Surrogate-model predictions

zinc blende CdTe, vacancy–yttrium complex (VCd–YCd)
functional: estimated HSE06
binding energy (positive if they attract) (between neutral defects): 1.33 eV

diamond-cubic Ge (space group Fd-3m), Al on Ge's site next to In on Ge's site
functional: ML-HSE06
binding energy (positive if they attract) (Al_Ge(-1) + In_Ge(-1) → Al_Ge–In_Ge(-2)): -0.64 eV